Estimated by a model fitted to DFT

We ran surrogate HSE06 on substitutional Bi on the C sublattice beside B replacing a C atom in diamond and found that its pair binding energy at total charge -1 is 0.24 eV. When Ca on Al's site next to Sb on Al's site in sapphire (Al2O3) is calculated with ML-estimated HSE06, the binding energy (positive if they attract) (Ca_Al(+1) + Sb_Al(+2) → Ca_Al–Sb_Al(+3)) is -0.15 eV. We ran estimated HSE06 on Ta replacing a Zr atom beside In at a Zr site in monoclinic ZrO2 in P21/c and found that its complex binding energy with E_F at mid-gap is 0.28 eV. We ran surrogate HSE06 on the Ga_i defect with interstitial Ga as its nearest neighbour in beta-Ga2O3 in C2/m and found that its fixed-charge binding energy for Ga_i(+3) + Ga_i(+3) → Ga_i–Ga_i(+6) is -2.08 eV. We ran estimated HSE06 on a Sr_Zn substitution paired with a Li_i interstitial in wurtzite ZnO and found that its binding energy (positive if they attract) (Sr_Zn(0) + Li_i(+1) → Sr_Zn–Li_i(+1)) is 0.09 eV. When a nearest-neighbor pair of a Co_i interstitial and carbon in place of one silicon atom in diamond cubic Si is calculated with ML-HSE06, the neutral binding energy is 0.08 eV. We ran ML-predicted HSE06 on the Be-on-La substitution paired with one Si atom in place of a host O atom at nearest-neighbour distance in hexagonal La2O3 in P-3m1 and found that its complex binding energy, Be_La(-1) + Si_O(0) → Be_La–Si_O(-1) is 1.79 eV. We ran surrogate HSE06 on Pd on Si's site next to interstitial F in 4H-SiC and found that its neutral complex dissociation energy is 2.13 eV.